This document contains no calculations or measurements, only machine-learned estimates of what each named method would give. Some random noise has been added.

In the ML-predicted r2SCAN+rVV10 description of Ag(001) on molybdenum disilicide-type WSi2(001) with 10.8 O atoms per square nanometre trapped beneath the film (remark: this method has passed no lab check, and failed one on pairs that react), the work of separation is 0.3 J/m2.
Entry for Sn(100)/SiO2(111) (α-cristobalite structure) with Zr at a coverage of 1.08 ML between film and substrate (remark: not checked against measurements): ML-predicted r2SCAN relaxed separation work (lower of the values for leaving the impurity on the film or on the substrate) = about 1.6 J/m².
The ML-predicted r2SCAN result for the separation energy per unit area (after relaxation, impurity kept on the side that minimizes the energy) of a layer of Rh(111) on a substrate of Li2O(111) (antifluorite structure) with F at an areal density of 12.3 nm^-2 sandwiched between them (remark: not checked against measurements) is 0.26 J/m².
Applied to the Rh(111)/calcite-type CaCO3(10-14) boundary decorated with 1.4e15 atoms/cm² of S (remark: not checked against measurements), ML-predicted r2SCAN gives the impurity-modified work of separation as about 0.1 J/m2.
Within ML-predicted r2SCAN, the relaxed separation work (lower of the values for leaving the impurity on the film or on the substrate) for Cu(111) in contact with B-ended CuAl2-type Mo2B(001) across an interface containing 13.9 atoms/nm² of F (remark: not checked against measurements) comes to 0.1 J/m2.
The ML-predicted r2SCAN+rVV10 functional places the relaxed work of separation (impurity left on the energetically preferred surface) for In(101) on rhombohedral MoB2-type MoB2(10-14) with a sheet density of 5.3e14 H atoms per cm² between them (remark: this method has passed no lab check, and failed one on pairs that react) at about 1.3 J/m².
System: the interface between Mo(110) and orthorhombic perovskite-type LaScO3(010) containing S at an areal density of 10.7 nm^-2 (remark: this method failed a lab check: a work of adhesion's change between two substrates); functional: ML-predicted r2SCAN+rVV10; relaxed interfacial work of separation: 0.9 J/m2.
We consider the Pd(001)/MgO(110) (rock salt structure) interface with F at an areal density of 12.1 nm^-2 (remark: this method failed a lab check: a work of adhesion's change between two substrates), for which the ML-predicted r2SCAN+rVV10 work of separation (relaxed, with the impurity staying on whichever surface gives the lower energy) is 2.34 J/m².
For the Os(0001)/TaN(10-11) (ε-TaN structure) interface after the addition of F at a coverage of 0.35 ML (remark: not checked against measurements), the work of separation after relaxation at the ML-predicted r2SCAN level of theory is 0.9 J/m2.
In this work, the work of separation (relaxed, with the impurity staying on whichever surface gives the lower energy) for Zn(0001) on Al2O3(0001) (corundum structure) with 1/4 ML of Cl trapped beneath the film (remark: this method failed a lab check: a work of adhesion's change between two substrates) at the ML-predicted r2SCAN+rVV10 level is 0.45 J/m².
ML-predicted r2SCAN+rVV10 predicts the relaxed adhesion energy (work per area to split the interface, minimized over which surface keeps the impurity) for the Ca(111)/FeB-type TiSi(210) junction incorporating 0.27 ML of B (remark: this method has passed no lab check, and failed one on pairs that react) to be 2.11 J/m².
Evaluating the interfacial work of separation for Rh(111)/rutile-type IrO2(101) with C at 11.2 atoms per nm² between film and substrate (remark: not checked against measurements) with ML-predicted r2SCAN gives about 2.5 J/m².
Here the relaxed adhesion energy (work per area to split the interface, minimized over which surface keeps the impurity) for the Sn(100)/BaO(001) (rock salt structure) interface with 5.5e14 C atoms per square centimetre (remark: this method failed a lab check: a work of adhesion's change between two substrates) is given by ML-predicted r2SCAN+rVV10 as 0.8 J/m².
The ML-predicted r2SCAN result for the interfacial work of separation (both surfaces relaxed, impurity retained by the one that binds it more strongly) of the Ag(001)-on-rock salt-type SrO(001) interface carrying 9.1 atoms of C per square nanometre (remark: not checked against measurements) is 0.00 J/m2.
What does ML-predicted r2SCAN give for the relaxed adhesion energy (work per area to split the interface, minimized over which surface keeps the impurity) of the Ce(111)/MoB(110) (α-MoB structure) stack with O at a dose of 4.0e14 cm^-2 between the layers (remark: not checked against measurements)? 2.4 J/m2.
ML-predicted r2SCAN+rVV10 | a layer of Ru(0001) on a substrate of IrSi(011) (MnP structure) with 7.0 atoms/nm² of N sandwiched between them (remark: this method has passed no lab check, and failed one on pairs that react) | separation energy per unit area (after relaxation, impurity kept on the side that minimizes the energy) | 2.19 J/m2
